Estimated by a model fitted to DFT

Compound & Method & Remark & Work of interfacial separation [J/m2] \\
\hline
barium stannate (100) with a nickel(II) sulfide (11-20) overlayer & ML-estimated r²SCAN+rVV10 & this method failed a lab check: work of separation & 0.86 \\
barium carbonate (100) with a ZrMo₂(111) overlayer & ML-estimated r²SCAN+rVV10 & this method failed a lab check: work of separation & 1.3 \\
Nb₅Te₄(110) with a tantalum diantimonide (10-1) overlayer & ML-estimated r²SCAN+rVV10 & - & 0.73 \\
silver thiophosphate (010) with a hexagonal carbon(0001) overlayer & ML-estimated r²SCAN+rVV10 & this method failed a lab check: work of separation & 0.26 \\